Predictions of a model fitted to DFT for known or invented materials.

[ML-r2SCAN] LiAuSb [P63/mmc]: formation energy E_f calculated with spin–orbit coupling (SOC) = -0.40 eV atom⁻¹
[ML-r2SCAN] Sc2Rh5ZnIn2 intermetallic [P4/mbm, tetragonal]: ρλ along the worst axis = 26.6 ×10⁻¹⁶ Ω m²
[ML-r2SCAN] Rb5BaAc2YS4O4 [C2, monoclinic], T/K = 300: κph with boundary scattering for 100 nm grains = 1.02 W m-1 K-1
[ML-r2SCAN] TlAlS [P31m]: average interband ε₂ between 800 and 2500 nm = 10.4
[ML-r2SCAN] Sr2IrInC [C222]: interband ε2 at 5 eV = 4.03
[ML-r2SCAN] Ba3Al20V4Ru3 intermetallic [C2/m, monoclinic]: volume-normalized absorption cross section of a small nanosphere in water (700–1350 nm) = 4.53 μm²/μm³
[ML-r2SCAN] MnNi2Rh [I-4m2]: imaginary relative permittivity (2nk) at 633 nm = 31.7
[ML-r2SCAN] Cs2LiNd(BO3)2 [Pbcm, orthorhombic]: effective electron mass in the c direction = 0.71 m_e